Rough figures, taken from calculations and perturbed at random.

Within approximate HSE06 hybrid DFT, the (+3/+1) CTL above the VBM for a hydrogen interstitial defect adjacent to substitutional carbon on the oxygen site in monoclinic HfO2 (P21/c) comes to 2.39 eV.
If approximate r2SCAN meta-GGA is used for a copper interstitial defect adjacent to substitutional strontium on the hafnium site in monoclinic HfO2 (P21/c), the resulting (+1/0) CTL above the VBM is 1.09 eV.
Based on approximate r2SCAN meta-GGA, the (-2/-4) CTL above the VBM for a silicon vacancy adjacent to substitutional titanium on the silicon site in beta-Si3N4 (remark: the host may rearrange around Ti_Si–v_Si(-2); Ti_Si–v_Si(-4) may not be converged; Ti_Si–v_Si can rearrange into a lower defect) is estimated at 2.0 eV.
Question: For substitutional vanadium on the silicon site adjacent to substitutional magnesium on the silicon site in 4H-SiC (remark: at or just beyond a band edge in HSE06), what is the (-2/-3) CTL above the VBM in approximate r2SCAN meta-GGA? Answer: about 2.74 eV.
When substitutional magnesium on the gallium site adjacent to substitutional calcium on the gallium site in beta-Ga2O3 (remark: the host may rearrange around Ca_Ga–Mg_Ga(+1)) is treated with approximate HSE06 hybrid DFT, the (+1/0) CTL above the VBM is about 0.7 eV.
Method: approximate r2SCAN meta-GGA; property: (+1/0) CTL above the VBM; structure: substitutional silicon on the aluminum site adjacent to substitutional magnesium on the aluminum site in theta-Al2O3; value: -0.24 eV.
